Formula	Symmetry	Functional	Electron effective mass [electron masses]
GeLaMnO5	#2	ML-r²SCAN+U	2.7